Output of a DFT surrogate for materials that may not exist

- K$_{2}$Li$_{6}$CeO$_{6}$(21$\bar{3}$1) slab (R$\bar{3}$): ML-r2SCAN meta-GGA E$_{vac}$ − E$_{VBM}$ 3.46 eV